Machine-learning estimates, not calculations

polar orthorhombic HfO2 (Pca21), complex of Si occupying one Hf site and substitutional Lu on the Hf site at nearest-neighbour separation
functional: ML-estimated HSE06
remark: shallow levels aren't counted
transition level above valence band (-2/-3): 5.21 eV

zinc-blende AlAs, complex of a Br atom occupying an As site and substitutional Te on the As sublattice
functional: surrogate HSE06
remark: shallow levels aren't counted
energy of the +3/+1 transition above the valence band top: 1.05 eV

orthorhombic Si2N2O, single Y atom replacing Si and Na at a site normally held by Si on neighbouring sites
functional: ML-estimated HSE06
binding energy of the pair in charge state -3: -0.41 eV

HfZrO4 (Pc), complex of a H atom at an interstitial site and an extra, interstitial Mn atom, an ordered alloy
functional: ML-estimated HSE06
binding energy (positive if they attract) (between neutral defects): 1.7 eV

quartz-type GeO2, nearest-neighbour configuration of substitutional Ga on the Ge site and a single Hf atom replacing Ge
functional: ML-estimated HSE06
defect-pair binding energy for Ga_Ge(-1) + Hf_Ge(0) → Ga_Ge–Hf_Ge(-1): 0.01 eV

cubic GaAs, Ga_i defect and the F_As substitutional defect on neighbouring sites
functional: surrogate HSE06
remark: shallow levels aren't counted
charge transition level (+1/-1) below the conduction band minimum: 0.17 eV

tungstenite (WS2) (P63/mmc), Cu_i defect with Mo on the W sublattice as its nearest neighbour
functional: surrogate HSE06
fixed-charge binding energy (q = -1): 0.01 eV

zinc-blende SiGe (F-43m), phosphorus replacing a germanium atom paired with interstitial carbon, an ordered alloy
functional: estimated HSE06
equilibrium binding energy at the valence band's top: 0.37 eV